Estimated by a model fitted to DFT

Within estimated HSE06, the 1NN complex of Sb at a site normally held by C with F on the C sublattice in 4H-SiC (remark: shallow levels aren't counted) is found to have a +1/0 charge-state transition energy above the VBM of 2.49 eV.